# Values estimated by a neural network for known or invented materials

When V₃Bi in contact with a-ZrO₂, with 4.5 O/nm² at the interface is calculated with ML-DFT (r2SCAN) (remark: a learned potential made the glass), the rigid work of separation is 2.35 J/m2.
When H₄S₃Sr (Pmc2₁) is calculated with ML-r²SCAN+rVV10, the hole effective mass mp* is 2.86 m₀.
We ran ML-DFT (r2SCAN) on CdFeHf₂ (Fm3̄m) and found that its bulk modulus B is 121 GPa.
When a neutral S vacancy in Na3InS3 (P213) (S-rich) is calculated with ML-DFT (r2SCAN), the defect formation enthalpy ΔHf is 2.44 eV.
We ran ML-DFT (r2SCAN) on glassy SiZnAlSrON (29.6 at.% Si, 5.2 at.% Zn, 4 at.% Al, 1.2 at.% Sr, 36.6 at.% O and 23.4 at.% N) (remark: a learned potential made the glass) and found that its static k value is 7.30.
We ran ML-r²SCAN, quasi-harmonic to first order on AsCs₂Li₂ (P3̄m1) and found that its direction-averaged linear expansion coefficient αL(300 K) computed with the r2SCAN functional is 29.7 ppm/°C.
When La3BiO4S3 (Amm2) is calculated with ML-DFT (r2SCAN), the static dielectric constant κ is 33.6.
When As₂SeZn₄ (P4₂/nmc) is calculated with ML-r²SCAN+rVV10, the lattice contribution to the thermal conductivity at room temperature (directional average, single isotope per element, r2SCAN + BTE) is 1.46 W/(m K).
When a BaLiTe₃Y(011) slab (Cmcm) is calculated with ML-DFT (r2SCAN), the valence band maximum below the vacuum level is 5.16 eV.
When BaLaNbO₅ (P1̄) is calculated with ML-hybrid DFT (HSE06), the estimated energy band gap is 4.91 eV.
We ran ML-DFT (r2SCAN) on CaHfLa₂O₆ (P2) (calculated at 300 K) and found that its monoisotopic lattice thermal conductivity is 2.58 W/(m K).
When the P_Al defect in Al₃MgP₅Si (P1) is calculated with ML-hybrid DFT (HSE06) (remark: further charges may be stable), the (+/0) thermodynamic transition level above the valence band edge is 1.55 eV.